Estimates for ideal, clean interfaces

With ML-r²SCAN+rVV10, we obtain for Hf2Si(101) covered by Mo(100) a work per unit area to separate the interface into two free surfaces of 4.77 J/m^2.
Calculations on TiW(111) [bcc (111)] covered by Hf5Si3(0001) with ML-r²SCAN+rVV10 yield a work per unit area to separate the interface into two free surfaces of 5.15 J/m^2.
With ML-r²SCAN+rVV10, we obtain for P63/m Nb3S4(10-10) on Pm-3n Mo3Ge(100) a work per unit area to separate the interface into two free surfaces of 2.47 J/m^2.
With ML-r²SCAN+rVV10, we obtain for Ru7B3(0001) covered by Sr(10-10) a work per unit area to separate the interface into two free surfaces of 2.78 J/m^2.
Calculations on R-3 NaBiO3(0001) on P63mc BeO(0001)A with ML-r²SCAN+rVV10 yield a work per unit area to separate the interface into two free surfaces of 1.47 J/m^2.
Calculations on Fm-3m Cu(100) on Fm-3m Au(100) with ML-r²SCAN+rVV10 yield a work per unit area to separate the interface into two free surfaces of 3.09 J/m^2.
Calculations on P21/m Ta2Se3(10-1) on Pbcn W2C(010) with ML-r²SCAN+rVV10 yield a work per unit area to separate the interface into two free surfaces of 1.88 J/m^2.
With ML-r²SCAN+rVV10, we obtain for Rb2TeCl6(110) covered by BeTe(110) a work per unit area to separate the interface into two free surfaces of 0.28 J/m^2.